Estimates for ideal, clean interfaces

[estimated r²SCAN+rVV10] P4/mmm CoPt(001) on P6/mmm ScB2(11-20): work of separation = 4.34 J m⁻²
[estimated r²SCAN+rVV10] marcasite-type copper diselenide (101) on an orthorhombic Ba5Sb4(201) substrate (remark: this method failed a lab check: work of separation): work of separation = 1.23 J m⁻²
[estimated r²SCAN+rVV10] rutile iridium oxide (100) on a pyrochlore lanthanum zirconate (110) substrate (remark: this method failed a lab check: work of separation): work of separation = 1.48 J m⁻²
[estimated r²SCAN+rVV10] tungsten(110) on a rock salt-type lithium fluoride (110) substrate (remark: this method failed a lab check: a work of adhesion's change between two substrates): work of separation = 0.69 J m⁻²
[estimated r²SCAN+rVV10] P6222 NbSi2(0001) on P63/mmc Er(0001): work of separation = 3.3 J m⁻²
[estimated r²SCAN+rVV10] Fd-3m NdPt2(110) on F-43m ZnS(100) (remark: this method failed a lab check: work of separation): work of separation = 1.88 J m⁻²
[estimated r²SCAN+rVV10] rhombohedral PdCoO2(01-12) on a hexagonal Ta4AlC3(0001) substrate: work of separation = 3.87 J m⁻²
[estimated r²SCAN+rVV10] tetragonal NbPd3(112) on a C15 ZrW2(111) substrate: work of separation = 4.73 J m⁻²
[estimated r²SCAN+rVV10] Cmce Ga(001) on Fm-3m InTe(100): work of separation = 0.74 J m⁻²
[estimated r²SCAN+rVV10] defect chalcopyrite zinc aluminum selenide (100) on a titanium dioxide (112) (I41/amd) substrate: work of separation = 0.72 J m⁻²
[estimated r²SCAN+rVV10] tetragonal cadmium diarsenide (100) on a rhombohedral KDyS2(0001) substrate: work of separation = 0.59 J m⁻²
[estimated r²SCAN+rVV10] hexagonal Hf3Al3C5(0001) on a hexagonal tantalum disulfide (0001) substrate: work of separation = 3.17 J m⁻²
[estimated r²SCAN+rVV10] hexagonal Ti2GaC(0001) on an α-V3S(110) substrate: work of separation = 3.76 J m⁻²
[estimated r²SCAN+rVV10] hcp erbium(10-11) on a hexagonal hafnium(0001) substrate: work of separation = 2.9 J m⁻²
[estimated r²SCAN+rVV10] cubic Mo3Ge(100) on a rhombohedral cadmium cyanamide (11-20) substrate (remark: this method failed a lab check: work of separation): work of separation = 1.65 J m⁻²
[estimated r²SCAN+rVV10] fcc thorium(100) on a hexagonal molybdenum disulfide (0001) substrate (remark: this method failed a lab check: work of separation): work of separation = 1.32 J m⁻²
[estimated r²SCAN+rVV10] fcc gold(100) on an orthorhombic SrNbO3(010) substrate: work of separation = 2.02 J m⁻²
[estimated r²SCAN+rVV10] bcc tantalum(110) on a rhombohedral barium hexafluorogermanate (11-20) substrate (remark: this method failed a lab check: work of separation): work of separation = 0.77 J m⁻²
[estimated r²SCAN+rVV10] rhombohedral PdCoO2(01-12) on a hexagonal zirconium(10-11) substrate: work of separation = 4.49 J m⁻²
[estimated r²SCAN+rVV10] anti-ThCr2Si2-type Gd2BiO2(101) on a hexagonal titanium(10-10) substrate: work of separation = 2.78 J m⁻²
[estimated r²SCAN+rVV10] tetragonal tantalum dioxide (110) on a cubic silicon(111) substrate (remark: this method failed a lab check: work of separation): work of separation = 2.06 J m⁻²
[estimated r²SCAN+rVV10] AgMg(110) on a TiAl-ended antiperovskite-type Ti3AlN(001) substrate (remark: this method has passed no lab check, and failed one on pairs that react): work of separation = 2.11 J m⁻²
[estimated r²SCAN+rVV10] P42/nmc Nb4O5(100) on P21/c NdCuS2(001) (remark: this method failed a lab check: work of separation): work of separation = 1.87 J m⁻²
[estimated r²SCAN+rVV10] Fm-3m Pd(111) on Imm2 Cu2GeTe3(101): work of separation = 2.25 J m⁻²